Ca2RhBi2 (C2/m), (3 1 -3) face by ML-r²SCAN => electron work function 3.55 eV
Au3Cu on ZnO(000-1) by ML-r²SCAN with HSE06 band edges (remark: this method failed a lab check) => n-SBH 0.94 eV